Machine-learning estimates (not calculations):

ML-r²SCAN predicts that the neutral point defect V_Cu in orthorhombic Sr₂Li₆Cu₂SnS₇ (space group Cmc2₁, No. 36) (Cu-rich regime) has an energy of formation of 0.28 eV.

ML-r²SCAN gives the neutral point defect V_Cu in tetragonal Sc₃Cu₂ (space group P4/mmm, No. 123) (Cu-rich regime) an energy of formation of 1.07 eV.

ML-r²SCAN predicts that a neutral Fe vacancy in NbFe2Ru (space group Immm) (Fe-rich) has an energy of formation of 1.83 eV.

ML-r2SCAN+rVV10 gives the neutral point defect V_Ba in monoclinic Ba₃Mg₂P₄ (space group C2/c, No. 15) (Ba-rich regime) an energy of formation of 4.46 eV.

ML-r2SCAN+rVV10 gives the neutral point defect V_Se in orthorhombic Nd₅AgSe₄ (space group Immm, No. 71) (Se-rich regime) an energy of formation of 4.82 eV.

ML-r2SCAN+U predicts that the neutral point defect V_O in tetragonal CaHo₂Co₂Si₃O₁₂ (space group I4₁/acd, No. 142) (O-rich regime) has an energy of formation of 6.23 eV.

ML-r²SCAN predicts that the neutral point defect V_Tb in monoclinic Tb(OH)₂Cl (space group P2₁/m, No. 11) (Tb-rich regime) has an energy of formation of 14.00 eV.

ML-r²SCAN gives the neutral point defect V_O in orthorhombic Na₂Tl₃OsO₆ (space group Fmm2, No. 42) (O-rich regime) an energy of formation of 2.25 eV.